All values below are estimates from a machine-learned model of what the named method would give, not calculations or measurements. Some random noise has been added.

Evaluating the dopant segregation energy (best interface site relative to the semiconductor interior, negative if the interface is preferred) for Gd on Si (100) with a single Co interstitial at the interface (remark: an idealized interface) with estimated DFT-r2SCAN gives about -2.8 eV.
Modelling the Cr_Al-S_O associate in θ-Al₂O₃ (No. 12) with estimated DFT-HSE06, one finds that the E_b for neutral pair from neutral constituents (isolated defects minus complex) is 1.17 eV.
Based on estimated DFT-HSE06, the association energy (isolated defects minus complex) for neutral pair from neutral constituents for Zn on Al's site next to interstitial B in α-Al2O3 (R-3c) is estimated at 7.9 eV.
In this work, the relaxed film-substrate work of separation for a film of Rh (001) on anti-rutile-type Ti₂N (111) with N at 8.6 atoms per nm² at the interface (remark: this method has passed no lab check, and failed one on pairs that react) at the estimated r2SCAN+rVV10 level is 2.64 J/m².
In the case of the O_{Ge}–Ptᵢ pair in Ge, the binding energy (positive if they attract) (between neutral defects) from estimated DFT-HSE06 is 1.72 eV.
With exchange and correlation described by estimated r2SCAN+rVV10, the relaxed interfacial work of separation for rutile-type IrO₂ (110) covered first with 0.27 ML of S and then with Ir (001) (remark: this method has passed no lab check, and failed one on pairs that react) is 1.16 J/m².
For one Pd atom in an interstitial position at the buried interface of Hf₅Si₃-covered Si (111) (remark: an idealized interface), the estimated DFT-r2SCAN segregation energy (energy change on moving the dopant from inside the semiconductor to its most stable interface site) is -1.4 eV.
The entry for a complex of a fluorine monovacancy and an arsenic dopant on a fluorine site in cubic CaF₂ records the estimated DFT-HSE06 binding energy (positive if they attract) (between neutral defects) as 2.69 eV.
In the case of the complex formed by the O interstitial and the Pd interstitial (Oᵢ–Pdᵢ) in cubic CaF₂, the Eb for neutral defects (energy cost of separating the pair) from estimated DFT-HSE06 is 6.0 eV.
Turning to a single Ge atom replacing Si at the Yb/Si (111) interface (remark: an idealized interface), the estimated DFT-r2SCAN dopant segregation energy (best interface site relative to the semiconductor interior, negative if the interface is preferred) amounts to -0.4 eV.
If estimated DFT-HSE06 is used for Sr on Ca's site next to Ti on Ca's site in CaF2 (Fm-3m), the resulting binding energy (positive if they attract) (between neutral defects) is 1.4 eV.
Estimated neutral-interstitial binding energy for the vacancy-centred Te4V cluster in α-germanium with one Hf atom in an interstitial position attached (estimated DFT-HSE06): 1.4 eV.
The value we adopt for the estimated DFT-HSE06 complex binding energy (energy released on pairing) for neutral defects of a Cd substitutional paired with the Al interstitial (Cd_Si–Al_i) in diamond cubic Si (Fd-3m) is about 1.9 eV.
